At the ML-r²SCAN level, NaMgZn2GaO5 (space group P21) shows a clamped-ion dielectric permittivity ε(∞) of 3.36.
According to ML-r²SCAN+U and HSE06, tetragonal Ba$_{2}$CoF$_{6}$ (space group I4/mmm) has a clamped-ion dielectric permittivity ε(∞) of 2.47.
At the ML-r²SCAN level, orthorhombic CuBi$_{4}$Sb$_{3}$Cl$_{22}$ (space group Pmn2$_{1}$) shows an electronic contribution to the dielectric constant from r2SCAN of 4.05.
At the ML-HSE level, YSc2Au3O9 (space group Aea2) shows a clamped-ion dielectric permittivity ε(∞) of 5.12.
At the ML-HSE level, K3BO3 (space group C2/m) shows a clamped-ion dielectric permittivity ε(∞) of 2.39.
At the ML-HSE level, rhombohedral GdCd$_{4}$Te$_{12}$I$_{4}$Br$_{7}$ (space group R-3c) shows a clamped-ion dielectric permittivity ε(∞) of 6.53.
According to ML-r²SCAN, orthorhombic Ni$_{2}$PtO$_{4}$ (space group Cmmm) has an electronic contribution to the dielectric constant from r2SCAN of 5.78.
According to ML-HSE, monoclinic K$_{2}$Ca$_{3}$As$_{3}$PO$_{14}$ (space group P2$_{1}$) has a clamped-ion dielectric permittivity ε(∞) of 2.62.
According to ML-HSE, rhombohedral Li$_{2}$HfTeO$_{6}$ (space group R3) has a clamped-ion dielectric permittivity ε(∞) of 3.69.
At the ML-r²SCAN level, trigonal MgZn$_{3}$SiS$_{6}$ (space group P31m) shows an electronic contribution to the dielectric constant from r2SCAN of 5.02.
According to ML-r²SCAN, hexagonal SrCaSn (space group P-62m) has an electronic contribution to the dielectric constant from r2SCAN of 14.9.
At the ML-HSE level, rhombohedral Li$_{3}$AlS$_{4}$·6H$_{2}$O (space group R3) shows a clamped-ion dielectric permittivity ε(∞) of 2.57.
According to ML-HSE, Sr2GaSbO6 (space group P21/c) has a clamped-ion dielectric permittivity ε(∞) of 3.79.
According to ML-r²SCAN, monoclinic Na$_{2}$C$_{3}$O$_{7}$ (space group Pc) has an electronic contribution to the dielectric constant from r2SCAN of 2.18.
According to ML-HSE, tetragonal Zn$_{3}$BeS$_{4}$ (space group I-42m) has a clamped-ion dielectric permittivity ε(∞) of 5.13.
According to ML-HSE, ScAs3O9 (space group C2/c) has a clamped-ion dielectric permittivity ε(∞) of 2.85.
At the ML-r²SCAN and r²SCAN+rVV10 level, orthorhombic La$_{3}$InTe$_{5}$ (space group Cmcm) shows a clamped-ion dielectric permittivity ε(∞) of 10.1.
According to ML-r²SCAN, monoclinic Sr$_{2}$CaNpO$_{6}$ (space group P2$_{1}$/c) has an electronic contribution to the dielectric constant from r2SCAN of 3.92.
According to ML-r²SCAN, ZnSiSn6OsI3 (space group C2/c) has an electronic contribution to the dielectric constant from r2SCAN of 12.7.
According to ML-r²SCAN+U and HSE06, monoclinic MgNiBi$_{2}$F$_{10}$ (space group P2/m) has a clamped-ion dielectric permittivity ε(∞) of 2.63.
According to ML-HSE06, on the structure from r²SCAN+U, rhombohedral LuAlO$_{3}$ (space group R3c) has a high-frequency dielectric constant (HSE06) of 3.62.
According to ML-r²SCAN, tetragonal Rb$_{3}$Nb(Se$_{2}$)$_{4}$ (space group I-42m) has an electronic contribution to the dielectric constant from r2SCAN of 5.18.
At the ML-r²SCAN level, tetragonal K$_{2}$NaErF$_{6}$ (space group I4/m) shows a clamped-ion dielectric permittivity ε(∞) of 1.98.
At the ML-HSE level, monoclinic PdHfF$_{8}$ (space group C2/c) shows a clamped-ion dielectric permittivity ε(∞) of 2.81.